| Formula | Space group | System | Theory | Remark | Result |
|---|---|---|---|---|---|
| KLi₂TiCl₆ | C2/c | - | ML-r2SCAN+U | - | mean electron mass 16.1 m_e |
| Lu₇Co₈ReGe₈ | P3̄m1 | - | ML-DFT (r2SCAN) | - | energy of formation -0.52 eV/atom |
| C₅H₁₀Cl₄N₃O₂As₃ | P1̄ | - | ML-r2SCAN+rVV10 | - | mean electron mass 3.7 m_e |
| Na₃LiCa₄Si₂Te₂ | Pmc2₁ | (010) slab | ML-DFT (r2SCAN) | - | ionization energy 2.40 eV |
| Nb3W2Si3C | P4/mmm | - | ML-DFT (r2SCAN) | - | bulk modulus 243 GPa |
| Ni(001) in contact with lithiophosphate-structured Li₃PO₄(110) | - | - | ML-r2SCAN+rVV10 | this method failed a lab check | work of separation 0.70 J/m² |
| BaY2Ti6WO17 | P-1 | - | ML-DFT (r2SCAN) | - | bulk modulus 130 GPa |
| Au10Zn7Pd3 | Pmm2 | (010) surface | ML-DFT (r2SCAN) | - | surface energy 1.00 J/m2 |
| Ba₄Mg₃Zn₃CuAu₁₅ | Pmmm | Mg/Au site exchange, charge: 0 | ML-DFT (r2SCAN) | - | energy to exchange two nearby atoms 0.29 eV |
| IrO2 on ZnO(0001) | - | - | ML-r2SCAN with HSE06 band edges | this method failed a lab check | electron barrier 1.21 eV |
| glassy Sr₂₈.₈La₈.₄Si₇.₁O₅₅.₇ | - | - | ML-r2SCAN+rVV10 | a learned potential made the glass | density 4.66 g/cm³ |
| BaZn2In | I-42m | - | ML-DFT (r2SCAN) | - | estimated band gap 0.00 eV |
| Zr₅GeB₂ | I4/mcm | - | ML-DFT (r2SCAN) | - | shear modulus 71 GPa |
| Cu(111) in contact with TiSi₂(111) (C54 type) | - | - | ML-r2SCAN+rVV10 | this method failed a lab check | work of separation 2.76 J/m² |
| Mg₃Co₈Si₅ | Pm3̄m | (110) slab | ML-RPBE | - | adsorption energy of H by RPBE -0.82 eV |
| POCl | P212121 | - | ML-r2SCAN+rVV10 | - | bulk modulus 11.2 GPa |
| magnesium selenide (MgSe) | P6₃mc | Mg-site Zn (Zn_Mg) | ML-r2SCAN with HSE06 band edges | further charges may be stable | transition level above valence band (+1/0) 0.09 eV |
| glassy Ta₁₄.₈Ti₁₂.₃Bi₄.₄O₆₈.₄ | - | - | ML-DFT (r2SCAN) | a learned potential made the glass | static dielectric constant 24.5 |
| a-Sn0.59In0.3Si0.11O1.85 | - | - | ML-r2SCAN+rVV10 | a learned potential made the glass | density 6.24 g/cm³ |
| Mo₂AgB₂ | Pnnm | (120) slab | ML-DFT (r2SCAN) | - | surface energy 2.24 J/m2 |
| CdₓMg₁₋ₓTe (x = 0.5)/CdSe₁₋ₓTeₓ (x = 0.625) interface, pseudomorphic on CdTe(001) | - | - | ML-HSE06 + spin-orbit coupling | this method failed a lab check | electron barrier from the first layer into the second -0.81 eV |
| amorphous Ge31Si16Se53 | - | - | an ML model of a learned potential | - | density 4.02 g/cm³ |
| BeFeSiS4 | P21 | - | ML-r2SCAN+rVV10 | - | hole mass 11.8 m_e |
| glassy arsenic-selenium-sulfur (43 at.% As, 24 at.% Se and 33 at.% S) | - | - | ML-DFT (r2SCAN) | a learned potential made the glass | static dielectric constant 9.9 |